Estimates, from a fitted model

# ML-estimated bulk modulus B [GPa]
C$_2$H$_7$O$_4$N$_4$SF = 16.3
Ti$_4$GaO$_3$ = 190
Cd0.3Mn2O7Tl1.7 = 196
Mg$_2$SbInAs$_4$ = 50
Er3Au3As4 = 100
CsNaSmTaO$_5$ = 79
NdSe$_6$ [Pm-3m, No. 221] = 29.6
HoGe₂B₄ = 145
CrEuSe$_4$ [I4$_1$/a, No. 88] = 48.7
MnAg$_2$Sn [Fm-3m, No. 225] = 78
CoCr$_2$Te$_{0.7}$O$_{6.3}$ = 195
Al$_3$I$_2$O$_9$ = 65
BaNdOF3 = 82
Ho$_2$TeO$_2$ [P-3m1, No. 164] = 95
Yb₃SmSi = 34.5
In$_{0.84}$Pd$_{2.456}$Pt$_{0.1408}$Au$_{0.5632}$ = 166
K$_2$Mg(SiO$_3$)$_2$ = 72
NiH2S0.25Cr0.75O5 = 54
CaNiSn$_3$ = 66
Si$_3$MnNi$_2$ = 178
Al$_2$FeSi$_2$O$_8$ [C2/c, No. 15] = 109
Li$_2$CaHo$_2$F$_{10}$ = 82
ZnWRu$_3$ = 260
Na$_3$GaH$_6$ = 19.1
Mn2CdC = 113
CaCu$_{12}$ = 118
KI$_3$ = 7.3
PrBiO$_3$ = 87
ZrIn$_3$ = 79
Cs$_8$Mn$_2$CrCl$_{15}$ = 17.9
Ir$_2$C$_2$ [Immm, No. 71] = 297
Nd2.97Pr0.03SnN0.9O0.05 = 79